- AgYTe2(101) [P-421m] contacted by TiSi(110) [Pnma]: ML-r2SCAN+rVV10 with HSE06 band edges (remark: this method failed a lab check) electron barrier 0.63 eV
- In/InP(001) metal-semiconductor junction: ML-DFT-r2SCAN interface energy 0.37 J/m²